Estimated by a model fitted to DFT

| Formula | Symmetry | Case | Method | Binding energy (positive if they attract) (As_C(+1) + Ni_i(-1) → As_C–Ni_i(0)) [eV] |
|---|---|---|---|---|
| carbon (C) | Fd-3m | (As_{C} + Ni_{i}) complex | ML-predicted HSE06 hybrid DFT | 2.19 |